Estimates, from a fitted model

Columns: ML-estimated bulk modulus K [GPa]; ML-estimated Debye temperature [K]; ML-estimated formation enthalpy [eV/atom]
Li3V2HO6, 56, 502, -2.34
Mg0.91Sn0.09O, 147, 775, -2.93
Eu0.01Pd0.99Te0.92, 94, 205, -0.43
Mg0.35Ni0.65O, 175, 666, -1.90
NiAg2F4, 73, 239, -1.60
Co18.36Sn4.64B6, 204, 423, -0.19
Sb0.9As0.1S, 28.6, 209, -0.26
Tb0.04Nb0.96C0.961, 289, 751, -0.71
BaNiSi2Se6, 35.0, 204, -0.92
Pt3Ta2Ca4O12, 157, 373, -2.49
rhombohedral Hg0.9Cd0.1 (R-3m), 32.0, 83.0, -0.04
Se3As4, 20.0, 180, -0.09
Co2MnO5, 169, 552, -1.50
EuVS2O8, 51, 358, -2.21
LuTbS3, 80, 271, -2.31
Tl0.2Sn0.8, 44.5, 133, -0.03
ErCaPCO7, 99, 449, -2.94
orthorhombic W2Ru (Pnnm), 319, 365, 0.05
Pr1.5Cr0.5Ir2O7, 178, 378, -2.07
Cs6Hg2PbCl12, 14.5, 111, -1.74
GeC0.717N0.3B0.015, 91, 467, 0.23
CaH2S2, 20.8, 283, -1.09
CoBrO4, 32.7, 288, -0.43
SnTe2, 29.0, 153, -0.21